At the ML-r²SCAN with HSE06 band edges level, NbAl<sub>3</sub> on top of H-terminated diamond (001) (remark: this method failed a lab check) shows a Schottky barrier height for electrons of 4.85 eV.

At the ML-r2SCAN level, Ho<sub>5</sub>In<sub>4</sub>Ni<sub>2</sub> in Pbam shows an ω<sub>p</sub> of 2.97 eV.

According to ML-r²SCAN+rVV10, melt-quenched amorphous silicon-carbon-nitrogen-hydrogen (19 at.% Si, 49 at.% C, 9 at.% N and 23 at.% H, density 2.224 g/cm³) (remark: a learned potential made the glass) has a ΔE<sub>form</sub> of 0.09 eV/atom.

According to ML-r2SCAN, Ba<sub>4</sub>Ir<sub>4</sub>SrY in C2/c has a bulk modulus of 34.3 GPa.

At the ML-r²SCAN+rVV10 level, melt-quenched amorphous barium aluminum oxynitride (Al/(Ba+Al) = 0.27, N/(N+O) = 0.49) (remark: a learned potential made the glass) shows a Young's modulus (Y) of 43.0 GPa.

According to ML-r2SCAN, B<sub>12</sub>BrH<sub>12</sub>Rb<sub>3</sub> in P1 has an estimated bandgap energy of 5.39 eV.

At the ML-r²SCAN with HSE06 band edges level, In vacancy in AgCd2InS4 in I-42m (remark: further charges may be stable) shows an E(+1/0) - E<sub>VBM</sub> of 0.77 eV.

According to ML-r²SCAN+rVV10, Cmm2 V2MoO8(010) on P-4m2 Ga2AsP(001) [zincblende (100)] (remark: this method failed a lab check) has an ideal work of separation of 1.26 J/m^2.

According to ML-BEEF-vdW, on RPBE's structures, the (10-11) surface of Na5Ca2N in R-3m has an energy of adsorption E<sub>ad</sub> of hydrogen at the BEEF-vdW level of -0.29 eV.

According to ML-r2SCAN, amorphous As80Y20 oxide (remark: a learned potential made the glass) has an estimated E<sub>g</sub> (with band tails) of 3.46 eV.

At the ML-r2SCAN level, As<sub>2</sub>GaGe<sub>3</sub>Pd<sub>3</sub>Pt<sub>4</sub>Y<sub>3</sub> in Pmn2<sub>1</sub> shows an ω<sub>p</sub> of 3.31 eV.

According to ML-r2SCAN, YAg on top of SiGe (001) has an interfacial energy σ of -0.83 J/m^2.

At the ML-r²SCAN+U level, Ti2TaO6 in P42nm shows a bulk modulus of 229 GPa.

According to ML-r2SCAN, In3Zr4Si2 in P-62m has an estimated bandgap energy of 0.00 eV.

At the ML-r2SCAN level, a dilute Rh impurity in Ag shows an enthalpy of solution from the pure element of 0.75 eV.

At the ML-r2SCAN level, Pt5Cu6Zn in Immm shows a modulus of elasticity in shear of 64 GPa.

According to ML-r²SCAN+rVV10, melt-quenched amorphous Si<sub>0.55</sub>Al<sub>0.26</sub>B<sub>0.11</sub>Na<sub>0.08</sub>O<sub>1.7</sub> (remark: a learned potential made the glass) has a Young's modulus (Y) of 65 GPa.

According to ML-r2SCAN, a neutral O vacancy in Y4Ga2O in Cmce (O-rich) has a defect formation energy of 6.61 eV.

At the ML-r2SCAN level, NaSr2Al5O10 in P21/m shows a bulk modulus of 99 GPa.

According to ML-r²SCAN+rVV10, Rb<sub>7</sub>S<sub>17</sub>Tb<sub>7</sub>Y<sub>2</sub>(112) in P-4c2 (from the bulk band edges) (remark: 4f levels left out) has an ionization potential (IP) of 4.77 eV.

According to ML-r2SCAN, melt-quenched amorphous W<sub>0.48</sub>C<sub>0.28</sub>B<sub>0.2</sub>Ta<sub>0.04</sub> (remark: a learned potential made the glass) has a mass density (ρ) of 14.26 g cm⁻³.

At the ML-r2SCAN level, Na2BeCd4CO8 in Pm shows a m<sub>h</sub>* of 2.11 mₑ.

According to ML-r²SCAN with HSE06 band edges, Mo<sub>3</sub>Os on top of β-Ga<sub>2</sub>O<sub>3</sub> (100) (remark: this method failed a lab check) has a Schottky barrier height for electrons of 0.38 eV.

According to ML-r²SCAN+rVV10, AsSi<sub>2</sub>Zr<sub>5</sub>(104) in Amm2 has a surface energy σ of 2.09 J/m^2.

At the ML-r²SCAN+rVV10 level, B<sub>2</sub>O<sub>7</sub>Rb<sub>2</sub>Sc<sub>2</sub> in P-1 shows a modulus of elasticity in shear of 32.6 GPa.

At the ML-r²SCAN with HSE06 band edges level, Rh on top of O-terminated diamond (110) (remark: this method failed a lab check) shows a Schottky barrier height for electrons of 3.32 eV.

According to ML-r2SCAN, Au<sub>3</sub>Zn on top of InGaP<sub>2</sub> (001) has an interfacial energy σ of 0.48 J/m^2.

According to ML-r²SCAN on a learned potential's paths, interstitial boron diffusion in BGaN<sub>2</sub> in P3m1 (ion charge: 3, path: the easiest) has an E<sub>mig</sub> of 1.11 eV.

According to ML-r2SCAN, Na<sub>4</sub>Se<sub>5</sub>U in I4/m has a m<sub>h</sub>* of 2.65 mₑ.

At the ML-r2SCAN level, PtSn(131) in C2/m shows an E<sub>ad</sub> of S using r²SCAN of -0.61 eV.

According to ML-r²SCAN with HSE06 band edges, the Li<sub>Cd</sub> defect in CdO<sub>6</sub>TiW in P312 (remark: further charges may be stable) has an E(0/-1) - E<sub>VBM</sub> of 0.66 eV.

At the ML-r2SCAN level, Ge<sub>3</sub>O<sub>8</sub>V<sub>2</sub> in Cmce shows a direction-averaged coefficient of linear thermal expansion (CLTE) at 300 K of 5.8 ppm/°C.